Calculated results with some random noise added

- β-Si3N4, C on N's site next to Si on N's site: approximate HSE06 (remark: the host may rearrange around C_N–Si_N(+2)) ε(+2/0) above the valence band maximum 1.03 eV
- zinc-blende GaAs, O_As substitution next to substitutional Te on the As sublattice: approximate HSE06 (remark: the host may rearrange around O_As–Te_As(0)) thermodynamic +2/0 level above the valence band 0.72 eV
- Hf0.5Zr0.5O2 in hafnia's polar orthorhombic form, with Hf and Zr in alternate (001) planes, C_O-V_O pair: approximate HSE06 position of the +3/+2 level above the VBM 2.63 eV
- bixbyite In2O3, nearest-neighbour configuration of one F atom in an interstitial position and the Mg_In substitutional defect: approximate HSE06 (remark: Mg_In–F_i(0) can rearrange into a lower defect; Mg_In–F_i can rearrange into a lower defect) position of the 0/-1 level above the VBM 1.11 eV
- monoclinic HfO2 (P21/c), Sn_Hf-H_i complex: approximate HSE06 thermodynamic charge transition level (+1/-1) from the valence band 4.09 eV
- wurtzite GaN, Zn_Ga-V_Ga pair: approximate HSE06 (remark: Zn_Ga–v_Ga can rearrange into a lower defect) (-1/-2) level measured from the valence band maximum 2 eV
- c-Si, Au_Si-Mn_i pair: approximate HSE06 transition level above valence band (+1/0) 0.63 eV
- HfSiO4 (I41/amd), H_i defect in the first coordination shell of Al occupying one Si site: approximate HSE06 transition level above valence band (+1/0) 0.62 eV